| Compound | Symmetry | Method | Result |
|---|---|---|---|
| TaCoAl3 | Cmcm, orthorhombic | ML-r2SCAN | small-sphere absorption in water over the 400–700 nm range 12.5 μm²/μm³ |
| Y2CaO4 | P4_2/mbc, tetragonal | ML-r²SCAN+rVV10 | density 4.55 g/cc |